Estimates, from a fitted model

compound | ML-estimated band gap [electronvolts]
NaLuP1.8Ta0.2Se6 is 1.84
Hg0.97Cd0.03MgTe2 is 1.18
Tl6ZrEuSe4S2 is 1.13
PbBi0.27Sb1.73Te4 is 0.23
Hf0.83Ti0.17S3 is 1.72
strontium cadmium tin sulfide (SrCdSnS4) is 2.63
Ga0.2Bi0.8SI is 1.44
Si0.95Ge0.05O2 is 8.18
BaSiAg2S2Se2 is 2.06
BaPF is 1.16
C0.85O0.15 is 2.37
rubidium holmium zinc oxide (RbHoZnO3) is 4.36
copper rubidium oxide (Cu0.98Rb0.02O) is 1.34
Mg0.81Mn0.19GeN2 is 3.26
RbPt2Br5 is 1.87
SmKGeS4 (#4) is 3.10
VAgCl2O8 is 2.56
Be3P2 is 1.56
rubidium dysprosium selenide (RbDySe2) (#166) is 3.06
potassium sodium silver telluride (K0.85Na0.15Ag3Te2) is 0.86
Br0.7CsI2.3Pb is 1.96
Li0.8K1.2SO4 is 7.78
beryllium zinc phosphide (Be2.12Zn0.88P2) is 1.53
Ag3InS3 is 1.56
Fe0.94Mg1.06SiO4 is 3.77
yttrium molybdenum oxide (YMo16O44) is 1.40
In0.25Cr0.75Ag1.75Sb5.75S11 is 1.13
cesium samarium tin selenide (CsSmSnSe4) is 1.97
lithium calcium niobium oxide (LiCa2Nb3O10) is 3.77
ZnSe0.75Cr0.25O4 is 3.07
ZnS0.1Se0.9 is 2.65
Bi0.5Sb1.5Se2.73S0.27 is 0.99